A fitted model's guesses for real and hypothetical materials.

ML-r2SCAN+U run on ZnCa2SnO4 (zinc calcium tin oxide) (Cm) finished: phonon free energy at 100 K = 49 meV atom⁻¹
ML-DFT-r2SCAN run on RaZnO2 (radium zinc oxide) (P4/mmm) finished: density ρ = 8.1 g/cm3
ML-r2SCAN + spin-orbit coupling run on Ba3Y2O5Cl2 (I4/mmm) finished: spin-splitting parameter α of the conduction band = 0.000 eV Å
ML-r2SCAN + spin-orbit coupling run on C22H4F10N4O2 (P-1) finished: spin-splitting parameter α of the conduction band = 0.000 eV Å
ML-r2SCAN+U run on Sc5Cr4Pt2O11 (scandium chromium platinum oxide) (R-3m) finished: maximum local spin magnetic moment μ_spin within a sphere = 2.9 Bohr magnetons
ML-DFT-r2SCAN run on intermetallic Ba2Mg5Al3In9 (R-3m) finished: lowest plasmon energy ħω_pl = 11 eV
ML-r2SCAN+U run on NbCo7H2F14 (C2/m) finished: energy by which FM order is favored over the best competing order = -16 meV per magnetic atom
ML-DFT-r2SCAN run on Sc3InGa2NiRh (C2) finished: spectral reflectance R(λ) at 550 nm = 49 %